Values estimated by a neural network for possibly hypothetical materials (not calculations):

Q: What does ML-r2SCAN+rVV10 give for P-4m2 InGaSb2(100) [zincblende (110)] on Cmcm CrB(111) (remark: this method failed a lab check)?
A: The work of separation is 1.7 J/m^2.

Task: estimate the ML-r2SCAN+rVV10 result for R-3m Pt2Te3(0001)/Fd-3m YPt2(100) (remark: this method failed a lab check).
Answer: work of separation 1.7 J/m^2